Surrogate-model predictions

Q: What does estimated HSE06 give for the Se_Si-Sn_C complex in 4H-SiC (remark: shallow levels aren't counted)?
A: The +2/+1 thermodynamic level below the CBM is 1.21 eV.